Fe<sub>2</sub>RuSi<sub>3</sub> (R-3m) by ML-DFT-r2SCAN → speed of sound (transverse waves) 4.0 km/s
Ca<sub>5</sub>P<sub>4</sub>V (R-3m) by ML-DFT-r2SCAN → largest site-resolved magnetic moment 2.3 μB
Dy<sub>3</sub>In<sub>4</sub>Rh<sub>4</sub> (Immm) by ML-DFT-r2SCAN → interband imaginary permittivity ε″ at 1 eV 41
SrSeO3 (P21/m) by ML-DFT-r2SCAN → density-of-states mass m<sub>d</sub>* for holes 4 mₑ
GaIrMg (P-62m) by ML-DFT-r2SCAN → longitudinal wave speed c<sub>L</sub> 4.5 km/s
tetragonal MgCuSi4O10 (No. 130) by ML-DFT-r2SCAN → linear pressure coefficient of E<sub>g</sub> 7 meV/GPa
BaLaAsS (R3m) by ML-r2SCAN + SOC → magnitude of the conduction-band spin splitting 0 meV
Ca<sub>3</sub>Ga<sub>13</sub> (Amm2) by ML-DFT-r2SCAN → speed of sound (transverse waves) 2.1 km/s
Rb<sub>3</sub>Se<sub>8</sub>UY<sub>3</sub> (R-3m) by ML-r2SCAN+rVV10 → m<sub>e</sub>* (∥ ab) 4 mₑ
CdCu<sub>2</sub>SiTe<sub>4</sub> (I-42m) by ML-r2SCAN+rVV10 → E<sub>form</sub> (SOC) -0.2 eV per atom
Nb(110)/MgWO<sub>4</sub>(010) (wolframite type) stack by ML-r2SCAN+rVV10 (remark: this method failed a lab check) → θ<sub>c</sub> 113 deg
N<sub>4</sub>SrZn<sub>8</sub> (I4/mmm) by ML-DFT-r2SCAN → wavelength of the dip in R(λ) 565 nm
AlLa<sub>7</sub>Sn<sub>20</sub> (Cmm2) by ML-DFT-r2SCAN → Drude plasma energy (maximum over directions) 4.0 eV
CuMnNa<sub>2</sub>Te<sub>4</sub> (I-42m) by ML-r2SCAN+rVV10 → phonon contribution to the Helmholtz free energy (T = 200 K) -20 meV per atom
B<sub>10</sub>S<sub>3</sub>Se<sub>2</sub> (C2) by ML-r2SCAN+rVV10 → phonon contribution to the Helmholtz free energy (T = 100 K) 102 meV per atom
Al<sub>3</sub>Pd<sub>2</sub>ScY<sub>2</sub> (Amm2) by ML-DFT-r2SCAN → reflectivity (650 nm) 58 %